Machine-learning estimates, not calculations

CuAu(101) on B-ended MoB2(0001) (rhombohedral MoB2 structure) by estimated r2SCAN+rVV10 (remark: this method has passed no lab check, and failed one on pairs that react) → reversible work per unit area to separate the interface into two free surfaces 2.59 J/m^2
R3m NiS(02-21) on P-6m2 WN(10-12) by estimated r2SCAN+rVV10 → work per unit area to separate the interface into two free surfaces 3.76 J/m^2
Cu3Au(111) on RuO2(110) (rutile structure) by estimated r2SCAN+rVV10 (remark: this method has passed no lab check, and failed one on pairs that react) → reversible work per unit area to separate the interface into two free surfaces 1.7 J/m^2
P6_3/mmc rhenium (10-10)/Fm-3m potassium chloride (100) stack by estimated r2SCAN+rVV10 (remark: this method failed a lab check: work of separation) → work per unit area to separate the interface into two free surfaces 0.53 J/m^2